Estimates, from a fitted model

# ML-estimated ionization energy [eV]; ML-estimated high-frequency dielectric constant; ML-estimated Debye temperature [kelvin]; ML-estimated bulk modulus [GPa]; ML-estimated hardness H [GPa]
Rb4Ba3Zn16As14, 3.22 10.2 240 41 2.72
SnS₀.₆₃Se₁.₃₇, 6.47 8.7 194 33 1.58
BrCl, 7.61 4.34 128 7.5 0.459
Y₃BiO₆ [P1̄, triclinic], 5.34 4.31 384 120 7.1
Sn₂.₁Si₀.₉N₄, 6.09 5.6 543 190 13.7
In2H4AuS2N3, 6.11 4.83 233 37 2.19
CuI₂, 5.84 6.9 134 18 0.79
Na₀.₉₂Li₀.₀₈Br, 7.23 2.62 219 21 0.173